# ML estimates for real and hypothetical materials

formula & symmetry & system & functional & remark & result \\
\hline
La$_2$O$_3$(0001) [P$\bar{3}$m1]/AgScO$_2$(0001) [R$\bar{3}$m] & - & - & ML-r2SCAN+rVV10 with HSE06 band edges & - & valence band step from AgScO$_2$ to La$_2$O$_3$ -1.56 eV \\
AuSn in contact with InAlP$_2$(001) & - & - & ML-r2SCAN with HSE06 band edges & this method failed a lab check & φ$_{Bn}$ 1.24 eV \\
a-Ga$_{0.7}$S$_{0.2}$As$_{0.1}$ & - & - & an ML model of a learned potential & - & ρ 4.44 g cm⁻³ \\
Ca$_3$W$_2$N$_6$ & I$\bar{4}$c2 & - & ML-HSE06 & - & predicted VBM–CBM gap 2.54 eV \\
LiGaTe2 & I-42d & Zn on Ga's site & ML-DD-RSH-CAM & further charges may be stable & acceptor ionization energy (−1/0) 0.30 eV \\
Ca$_4$Ti$_3$Co$_2$GeO$_{14}$ & P1 & Va$_{\mathrm{Ca}}$ migration, ion charge: 2, path: the easiest & ML-HSE06 on a learned potential's paths & - & diffusion barrier 2.08 eV \\
Mn7Co24Ge & Pm-3m & - & ML-r²SCAN & - & incompressibility 181 GPa \\
HfZr$_7$Ag$_{16}$ & P6/mmm & - & ML-r²SCAN & - & intraband plasma frequency 3.17 eV \\